Properties predicted by machine learning for materials that may not exist:

Q: What does ML-r2SCAN+rVV10 give for MgP3Te (12-2) [#4]?
A: The valence band maximum below the vacuum level is 5.03 eV.

Task: estimate the ML-r2SCAN+rVV10 result for Pd3VCaClO13 [#1].
Answer: predicted bandgap energy 0.83 eV